Surrogate-model predictions for materials that may not exist (not simulated directly).

formula & symmetry & theory & static dielectric constant \\
\hline
niobium oxynitride (NbON) & P2$_1$/c & ML-HSE & 27 \\
Tl$_2$HgSnSe$_4$ (thallium mercury tin selenide) & I$\bar{4}$2m & ML-r2SCAN+rVV10, with PBEsol+U's ε∞ & 29 \\
pabstite (BaSnSi3O9) & - & ML-r2SCANh & 7 \\
Ca$_3$NiPdSe$_6$ (calcium nickel palladium selenide) & R$\bar{3}$c & ML-r2SCAN+U and HSE06 & 19 \\
Sn$_2$Cd$_2$AsP$_3$ & C2 & ML-r²SCAN & 14 \\
SnW$_2$O$_8$ (tin tungsten oxide) & P$\bar{3}$m1 & ML-r2SCAN and r2SCAN+rVV10 & 7 \\
MgBeS$_2$ (magnesium beryllium sulfide) & Pna2$_1$ & ML-r²SCAN & 7 \\
K$_3$AlS$_3$ (potassium aluminum sulfide) & P2$_1$/c & ML-r2SCAN and r2SCAN+rVV10 & 7 \\
ZnTeO4 & I-4 & ML-HSE & 4.6 \\
Sn$_3$Ga$_3$MgCa$_8$N$_{11}$ & C2 & ML-r²SCAN & 19 \\
InNaP$_2$S$_6$ & P1 & ML-r²SCAN & 9 \\
RbC$_6$HO$_4$Cl$_2$·2H$_2$O & P2$_1$/c & ML-r2SCAN and r2SCAN+rVV10 & 6.0 \\
Cs$_2$PdH$_6$ (cesium palladium hydride) & Fm$\bar{3}$m & ML-r²SCAN & 5.5 \\
CuGaAl$_2$O$_5$ (copper gallium aluminum oxide) & P4$_2$/mmc & ML-r²SCAN & 10 \\
calcium hydroxide (Ca(OH)$_2$) & Pnma & ML-r²SCAN & 9 \\
SrCaMnSe$_3$ (strontium calcium manganese selenide) & Cmcm & ML-r2SCAN+rVV10 and PBEsol+U & 12 \\